Task: estimate the ML-r²SCAN+rVV10 result for Se20H14Br2O8 in P-1.
Answer: CBM effective mass 1.6 m_e

Q: What does ML-r²SCAN+rVV10 give for BaSr2Ge4Se in I4/mcm?
A: The CBM effective mass is 0.5 m_e.

Q: What does ML-DFT (r2SCAN) give for Cs2RbBiF6 in Fm-3m?
A: The CBM effective mass is 1.6 m_e.

Task: estimate the ML-r²SCAN+rVV10 result for RbCdInBr6 in P312.
Answer: CBM effective mass 0.6 m_e

Q: What does ML-DFT (r2SCAN) give for Cs4Ca3H10 in I4/mmm?
A: The CBM effective mass is 0.7 m_e.

Task: estimate the ML-DFT (r2SCAN) result for KCrHfS4 in P2/m.
Answer: CBM effective mass 0.9 m_e

Task: estimate the ML-DFT (r2SCAN) result for Sr2Cd(AlO3)2 in C2/m.
Answer: CBM effective mass 0.4 m_e

Task: estimate the ML-DFT (r2SCAN) result for Sr2HgF6 in P6_3mc.
Answer: CBM effective mass 0.7 m_e

Task: estimate the ML-r²SCAN+rVV10 result for C15H7As3S2 in P2_1/m.
Answer: CBM effective mass 2.4 m_e

Q: What does ML-DFT (r2SCAN) give for CdAuS2 in C2/m?
A: The CBM effective mass is 0.4 m_e.

Q: What does ML-DFT (r2SCAN) give for Ba4In2O7 in P2_1/c?
A: The CBM effective mass is 0.4 m_e.

Q: What does ML-DFT (r2SCAN) give for Ra3Ag6Sn3Se4S8 in P2_1?
A: The CBM effective mass is 0.26 m_e.

Task: estimate the ML-r²SCAN+rVV10 result for BaSr2As2 in P-3m1.
Answer: CBM effective mass 0.6 m_e

Task: estimate the ML-r²SCAN+U result for MgCoF5 in C2/c.
Answer: CBM effective mass 26 m_e

Q: What does ML-DFT (r2SCAN) give for SrCaSb3S2F11 in I4/mmm?
A: The CBM effective mass is 0.6 m_e.

Q: What does ML-r²SCAN+rVV10 give for K4GeSe2S2 in I4/mcm?
A: The CBM effective mass is 0.6 m_e.